Values estimated by a neural network.

Compound; Symmetry; Theory; Reflectance at 650 nm [%]
Y₄Ni₃BPd₂Ru₁₀; P4/mbm; ML-r2SCAN meta-GGA; 65.1
SrSnPd2; P4/mmm; ML-r2SCAN meta-GGA; 57.2
Ga₂La₃Si₄; C2/m; ML-r2SCAN meta-GGA; 56.7
Hf4Rh3Zn; P4/mbm; ML-r2SCAN meta-GGA; 57.4
Zn₃Au₄AgSr₂; P4̄m2; ML-r2SCAN meta-GGA; 72.0
Pt3VTe8; C2/m; ML-r²SCAN+rVV10; 56.1
Lu5Mn5Al3Ir2; R3; ML-r2SCAN meta-GGA; 54.3
Ta₄InBa₃O₁₂; Im3̄m; ML-r2SCAN meta-GGA; 23.8
TmMgIrCa; Cmcm; ML-r2SCAN meta-GGA; 53.4
Zr₂LaGe₆; Immm; ML-r2SCAN meta-GGA; 56.1
Pd₆Zn₁₄Mg₉Ca₄Sr₃; Fdd2; ML-r2SCAN meta-GGA; 76.9
Sr2PdMg7; P4mm; ML-r2SCAN meta-GGA; 82.3
Au₅Pd₅AgZn; P4/mmm; ML-r2SCAN meta-GGA; 62.6
Pt₂Ta₈C₇; P3̄m1; ML-r2SCAN meta-GGA; 61.7
GaRuMg; Cmcm; ML-r2SCAN meta-GGA; 47.9
Mn₇CuO₁₂; Im3̄; ML-r²SCAN+U; 20.7
Ru3Zn2GeSn3; C2; ML-r2SCAN meta-GGA; 46.1
Zn₂PtBa; R3̄m; ML-r2SCAN meta-GGA; 60.1
Ag3Bi; P4/mmm; ML-r²SCAN+rVV10; 68.5
V3PtC2; P63/mmc; ML-r2SCAN meta-GGA; 63.6
Pd8Au2Zn; C2/m; ML-r2SCAN meta-GGA; 67.7
CaMn₃B₄Pt; C2/m; ML-r2SCAN meta-GGA; 50.3
RhPd₆Sc; Fm3̄m; ML-r2SCAN meta-GGA; 62.4
YFe3Ni3Pd3; P6/mmm; ML-r2SCAN meta-GGA; 61.7